Predictions of a model fitted to DFT for materials that may not exist (not first-principles results)

Y(0001) on a Mo-ended Mo3Si(110) (A15 structure) substrate by ML-r2SCAN+rVV10 (remark: this method failed a lab check) => work of separation 3.49 J/m²
Au(111) on a TaC(001) (rock salt structure) substrate by ML-r2SCAN+rVV10 (remark: this method failed a lab check) => work of separation 1.90 J/m²
RuAl(110) on SrMoO3(110) (cubic perovskite structure) by ML-r2SCAN+rVV10 (remark: this method failed a lab check) => work of separation 2.21 J/m²
Ti(0001) on a CdF2(110) (fluorite structure) substrate by ML-r2SCAN+rVV10 (remark: this method failed a lab check) => work of separation 3.71 J/m²
CuPd(110) on a Ti-ended Ti2SnC(0001) (211 MAX structure) substrate by ML-r2SCAN+rVV10 (remark: this method failed a lab check) => work of separation 4.87 J/m²
TiN(001) on an Y2Si2O7(110) (thortveitite structure) substrate by ML-r2SCAN+rVV10 (remark: this method failed a lab check) => work of separation 1.09 J/m²
Pt3Sn(111) on a ZrSi(111) (FeB structure) substrate by ML-r2SCAN+rVV10 (remark: this method failed a lab check) => work of separation 3.42 J/m²
Mg(0001) on a LaScO3(010) (orthorhombic perovskite structure) substrate by ML-r2SCAN+rVV10 (remark: this method failed a lab check) => work of separation 1.41 J/m²
Os(0001) on a ZnAl2O4(001) (spinel structure) substrate by ML-r2SCAN+rVV10 (remark: this method failed a lab check) => work of separation 1.09 J/m²
CuAu(101) on Al-ended Ti2AlN(0001) (211 MAX structure) by ML-r2SCAN+rVV10 (remark: this method failed a lab check) => work of separation 3.07 J/m²
Au(111) on a Pd2Si(0001) (Fe2P structure) substrate by ML-r2SCAN+rVV10 (remark: this method failed a lab check) => work of separation 2.43 J/m²
CuPd(110) on a MgF2(110) (rutile structure) substrate by ML-r2SCAN+rVV10 (remark: this method failed a lab check) => work of separation 0.60 J/m²
Ni(111) on a V2C(111) (ζ-Fe2N structure) substrate by ML-r2SCAN+rVV10 (remark: this method failed a lab check) => work of separation 4.03 J/m²
Ir(111) on a LaOBr(001) (matlockite structure) substrate by ML-r2SCAN+rVV10 (remark: this method failed a lab check) => work of separation 0.44 J/m²
Mo(110) on Al2SiO5(001) (andalusite structure) by ML-r2SCAN+rVV10 (remark: this method failed a lab check) => work of separation 1.35 J/m²
TiAl(101) on a VC(110) (rock salt structure) substrate by ML-r2SCAN+rVV10 (remark: this method failed a lab check) => work of separation 4.91 J/m²